Within ML-r2SCAN meta-GGA, zirconium dissolved at low concentration in Pd is found to have a solution energy relative to the elemental solute of -3.67 eV. As1 Cu1 Ni1 O7 P1 (space group P-1) was studied in ML-r2SCAN+U+rVV10, where its electron effective mass m* equals 15.6 m₀. The (11-20) surface plane of O3 Si1 Zn1 (space group R3c) (from the bulk band edges) was studied in ML-r2SCAN meta-GGA, where its ionization potential equals 7.88 eV. The (100) surface of Hf3TiO8 (space group P-43m) was studied in ML-r2SCAN meta-GGA, where its γ_surf equals 1.53 J m⁻².